compound, method, valence band offset of the film with respect to the substrate [eV]
cubic ZnS(111)B/orthorhombic Sb2Se3(101), ML-r²SCAN+rVV10 with HSE06 band edges, -0.04
trigonal MgCl2(0001)/rhombohedral Ca2AsI(10-14), ML-r²SCAN+rVV10 with HSE06 band edges, -5.04
"rhombohedral RbLuSe2(0001)/cubic AlP(100), coincidence cell 2", ML-r²SCAN+rVV10 with HSE06 band edges, 1.94
I-42m Cu2HgSiTe4(110) on Fm-3m GeTe(110), ML-r²SCAN+rVV10 with HSE06 band edges, -0.52
tetragonal AlInP2(100) [zincblende (110)]/rhombohedral CaCN2(11-20), ML-r²SCAN+rVV10 with HSE06 band edges, 1.63
tetragonal BaTiO3(100)/cubic CaO(100), ML-r²SCAN+rVV10 with HSE06 band edges, -0.13
orthorhombic Ca2Al2O5(010)/tetragonal BaHBr(001), ML-r²SCAN+rVV10 with HSE06 band edges, -0.76
Pnma Sb2S3(100) on I-42d CuGaS2(110), ML-r²SCAN+rVV10 with HSE06 band edges, -0.71
P-4m2 CdZnTe2(100) [zincblende (110)] on P2/c ScNbO4(110), ML-r²SCAN+rVV10 with HSE06 band edges, 3.22
cubic SrF2(110)/cubic AlP(100), ML-r²SCAN+rVV10 with HSE06 band edges, -5.57
tetragonal MgSiAs2(001)/tetragonal SrWO4(001), ML-r²SCAN+rVV10 with HSE06 band edges, 4.04
tetragonal Ba2ZnN2(101)/cubic AlAs(111)A, ML-r²SCAN+rVV10 with HSE06 band edges, -0.16